A fitted model's guesses (not first-principles results).

Si6O9N2 in R-3c / ML-r²SCAN (remark: without LO-TO splitting) / highest Γ-point phonon frequency 1239 cm⁻¹
Sr2AlAsH2O5 in P-1 / ML-r2SCAN+rVV10 (remark: without LO-TO splitting) / highest Γ-point phonon frequency 2784 cm⁻¹